Surrogate-model predictions

1. monoclinic HfO2 (P21/c), Mo on Hf's site next to Y on Hf's site: ML-HSE06 binding energy E_b (neutral pair from neutral constituents, positive = bound) 3.08 eV